Crystal, Method, Remark, p-type SBH [eV]
LaSn3 on AlN(000-1), ML-r²SCAN with HSE06 band edges, this method failed a lab check, 2.80
4H-SiC(000-1)/ZrH interface, ML-r²SCAN with HSE06 band edges, this method failed a lab check, 1.65
AlN(0001)/Pt2Si interface, ML-r²SCAN with HSE06 band edges, this method failed a lab check, 2.71
TaRu on InP(001), ML-r²SCAN with HSE06 band edges, this method failed a lab check, 0.99
Pd3B on AlGaN2(0001), ML-r²SCAN with HSE06 band edges, this method failed a lab check, 2.18
AlGaAs2(110)/Mo2S3 interface, ML-r²SCAN with HSE06 band edges, this method failed a lab check, 0.71
AlGaN2(000-1)/Pt3Si interface, ML-r²SCAN with HSE06 band edges, this method failed a lab check, 2.28
c-BN(110)/ZrW2 interface, ML-r²SCAN with HSE06 band edges, this method failed a lab check, 2.67
AuSn on O-terminated diamond(110), ML-r²SCAN with HSE06 band edges, this method failed a lab check, 1.73
LaRh3 on ZnO(10-10), ML-r²SCAN with HSE06 band edges, this method failed a lab check, 2.79
ZnO(000-1)/Pd interface, ML-r²SCAN with HSE06 band edges, this method failed a lab check, 1.73
AlN(10-10)/Hf5Ga3 interface, ML-r²SCAN with HSE06 band edges, this method failed a lab check, 3.23
SiGe(110)/FeB4 interface, ML-r²SCAN with HSE06 band edges, this method failed a lab check, 0.36
GaN(0001)/W5Si3 interface, ML-r²SCAN with HSE06 band edges, this method failed a lab check, 2.31
Ge(100)/HfSn interface, ML-r²SCAN with HSE06 band edges, this method failed a lab check, 0.18
Ge(110)/RhPb interface, ML-r²SCAN with HSE06 band edges, this method failed a lab check, -0.02